* monolayer PtTe2 on Ru(10-11): ML-r2SCAN+rVV10 unrelaxed separation energy per unit area 2.1 J/m2
* Rb2Y2ZrSnS7 [P-3m1]: ML-r2SCAN and r2SCAN+rVV10 optical dielectric constant 6.1
* YZnPtGa2 [P4/nmm]: ML-r²SCAN bulk modulus K 109 GPa
* CeNi12Mo6 [R-3m]: ML-r²SCAN shear modulus G 93 GPa
* Co6GaSn [P4/mmm]: ML-r²SCAN (remark: without LO-TO splitting) highest phonon wavenumber at q = 0 (without LO–TO splitting) 270 cm-1
* GaNbO4 [Pnc2], temperature: 300 K: ML-r²SCAN isotopically pure lattice thermal conductivity 5 W m⁻¹ K⁻¹
* hexagonal C (0001)/InF3 (01-12): ML-r2SCAN+rVV10 with HSE06 band edges (remark: this method failed a lab check) Schottky barrier Φn 0.2 eV
* Li3Sr2GaSb2Te2 [Ibam], neutral vacancy on the Te sublattice (V(Te)), μ_Te at the Te-rich limit: ML-r2SCAN+rVV10 E_form 4.1 eV